# Predictions of a model fitted to DFT for materials that may not exist (not first-principles results)

IrSn2 on AlGaN2(000-1); ML-r²SCAN with HSE06 band edges (remark: this method failed a lab check); ΦBn 2.6 eV
amorphous La0.46W0.42Te0.07Zr0.05O2.19; ML-r²SCAN+rVV10 (remark: a learned potential made the glass); per-atom formation energy -2.9 eV atom⁻¹
PrMoO4 in P3m1; ML-r²SCAN+U; ΔHf -2.8 eV atom⁻¹
rhombohedral ZnP2N4 in No. 148; ML-DFT (r2SCAN); ε(0) 9